| Crystal | Space group | Method | Remark | Result |
|---|---|---|---|---|
| amorphous Co0.73Ta0.16Fe0.11 | - | ML-DFT-r2SCAN | a learned potential made the glass; the modulus is about 15% above a fully relaxed glass's | Young's modulus 168 GPa |
| Ca5V3O12Br | P4mm, no. 99 | ML-DFT-r2SCAN | without LO-TO splitting | highest optical phonon frequency at Γ 934 cm⁻¹ |